Rough figures, taken from calculations and perturbed at random

[approximate hybrid DFT (HSE06)] monoclinic HfO2 in P21/c, monoclinic, W_Hf-Ba_Hf associate: association energy for (Ba_Hf–W_Hf)^{2-} from Ba_Hf^{2-} + W_Hf^{0} (positive means attraction) = -0.06 eV
[approximate hybrid DFT (HSE06)] diamond cubic Si in Fd-3m, S on Si's site next to interstitial O: association energy for neutral defects (positive means attraction) = 0.99 eV
[approximate hybrid DFT (HSE06)] monoclinic Ga2O3, Cl_O-Be_Ga associate: association energy for (Be_Ga–Cl_O)^{2+} from Be_Ga^{1+} + Cl_O^{1+} (positive means attraction) = 0.91 eV
[approximate hybrid DFT (HSE06)] bixbyite In2O3 in Ia-3, Sn on In's site next to Zn on In's site: association energy for (Sn_In–Zn_In)^{1+} from Sn_In^{1+} + Zn_In^{0} (positive means attraction) = 0.15 eV